About these data: all values are estimated by a machine-learned model of the named method and are neither calculated nor measured. Some random noise has been added.

Turning to the chromium(110)/titanium dioxide (100) (rutile type) interface with 1.1e15 Si atoms per square centimetre (remark: not checked against measurements), the surrogate r2SCAN relaxed separation work (lower of the values for leaving the impurity on the film or on the substrate) amounts to 1.3 J/m2.
The relaxed work of separation that surrogate r2SCAN assigns to gold(111)/Ti-terminated aluminium diboride-type titanium diboride (0001) with an amount of F equivalent to 3/4 ML between film and substrate (remark: not checked against measurements) is 0.5 J/m2.
Modelling Se substituting for Ge at the plane of contact between Ti2Ga3 (relaxed from COD 1522704) and germanium(111) (remark: an idealized interface) with surrogate r2SCAN, one finds that the bulk-to-interface segregation energy is -2.4 eV.
The entry for tantalum nitride (10-10) (tungsten carbide type) coated with titanium nitride (001), with 0.60 ML of N at the boundary (remark: not checked against measurements) records the surrogate r2SCAN relaxed work of separation (impurity left on the energetically preferred surface) as about 0.0 J/m2.
The surrogate r2SCAN data give the minimum segregation energy (interface minus semiconductor interior, at the most favourable site) for the Ca5Ge3/silicon(001) interface with one Cr atom in an interstitial position (remark: an idealized interface) as -1.5 eV.
At the surrogate HSE06 level, the association energy (positive = bound) for neutral defects for a complex of a substitutional germanium atom and a substitutional indium atom in diamond cubic silicon (Fd-3m, #227) is 0.3 eV.
In this work, the work of adhesion (energy per area to part the interface into relaxed surfaces, leaving the impurity where the energy is lower) for palladium(001) in contact with alumina(11-20) (corundum type) across an interface containing 5.6e14 N atoms per square centimetre (remark: not checked against measurements) at the surrogate r2SCAN level is 0.43 J/m2.
For reference, the surrogate HSE06 E_bind (positive if bound) for neutral pair from neutral constituents for a nearest-neighbor Nb_{Si}–H_{i} pair in diamond cubic Si is 1.3 eV.
Surrogate r²SCAN+rVV10 work of separation (relaxed, with the impurity staying on whichever surface gives the lower energy) for Al3Sc(111) on C40-type tantalum disilicide (0001) with Cl at 10.2 atoms per nm² trapped beneath the film (remark: this method has passed no lab check, and failed one on pairs that react): 1.3 J/m2.
Note on the cadmium-vacancy pair (Cd_In–V_P) in InP: binding energy for neutral defects (energy cost of separating the pair) with surrogate HSE06 is 1.9 eV.
For one Au atom in an interstitial position at the silicon(110) face beneath a layer of Sc3In (relaxed from COD 2310365) (remark: an idealized interface), the interfacial dopant segregation energy expected from surrogate r2SCAN is about -2.1 eV.
The surrogate r²SCAN+rVV10 functional places the relaxed work of separation (impurity left on the energetically preferred surface) for vanadium(110) on rhombohedral perovskite-type lanthanum aluminate (11-20) with Mn at 4.9 atoms per nm² trapped beneath the film (remark: this method failed a lab check: a work of adhesion's change between two substrates) at 2.00 J/m2.
The predicted bulk-to-interface segregation energy for interstitial Cr at the plane of contact between Zr5Ge3 and silicon(111) (remark: an idealized interface), using surrogate r2SCAN, is -2.7 eV.
For the cadmium(0001)/alumina(100) (β-gallia type) interface after the addition of N impurities at 6.1e14 cm⁻² (remark: not checked against measurements), the surrogate r2SCAN work of separation (relaxed, with the impurity staying on whichever surface gives the lower energy) is 0.3 J/m2.
For titanium nitride (001) on La-terminated X1 oxyorthosilicate-type lanthanum oxyorthosilicate (010) with 1.4e15 P atoms per square centimetre between them (remark: this method failed a lab check: a work of adhesion's change between two substrates), the surrogate r²SCAN+rVV10 film-substrate work of separation (including relaxation, with the impurity remaining on the surface where it is more stable) is about 0.85 J/m2.
The surrogate r2SCAN functional places the best-site segregation energy for the Fe interstitial where a-In0.8Nb0.2O1.7 meets silicon(001) (remark: an idealized interface; a learned potential made the glass) at -0.82 eV.
In this work, the relaxed film-substrate work of separation for a layer of gold(001) on a substrate of aluminium diboride-type scandium diboride (10-11) with F at a coverage of 1 ML sandwiched between them (remark: not checked against measurements) at the surrogate r2SCAN level is 0.0 J/m2.
For titanium nitride (001) deposited over a sheet density of 3.8e14 S atoms per cm² on anti-CdI2-type tantalum hemicarbide (01-11) (remark: not checked against measurements), the surrogate r2SCAN work of separation (relaxed separated slabs minus the joined interface, per unit area, with the impurity on its preferred side) is 0.4 J/m2.
